Formula & Space group & Functional & Vibrational free energy (600 K) [meV/atom] \\
\hline
AuZn₂Si₂ & Pc & ML-DFT (r2SCAN) & -162 \\
K₃Tl₅Br₈ & R3̄m & ML-r2SCAN+rVV10 & -300 \\
Na₂NH & Fd3̄m & ML-DFT (r2SCAN) & -32 \\
Au₆InSn & P4/mmm & ML-DFT (r2SCAN) & -287 \\